ML-HSE06 gives C6H10Bi4O6 (C2/c) a predicted band-gap energy of 3.19 eV.
ML-HSE06 gives Ac3BP12Se18 (Imm2) a predicted band-gap energy of 2.26 eV.
ML-HSE06 predicts that LaCdBr4 (C2/c) has a predicted band-gap energy of 0.83 eV.
ML-HSE06 predicts that C14H8ICuN5O4 (Cc) has a predicted band-gap energy of 3.12 eV.
ML-HSE06 predicts that B20H40Cl2CoAs8O6 (P-1) has a predicted band-gap energy of 2.88 eV.
ML-HSE06 gives zinc silicon arsenide (I-42d) a predicted band-gap energy of 1.78 eV.
ML-HSE06 gives SrCd15O16 (Im-3m) a predicted band-gap energy of 0.93 eV.
ML-PBE0 predicts that Na5GdMo4O16 (Pc) has a predicted band-gap energy of 6.27 eV.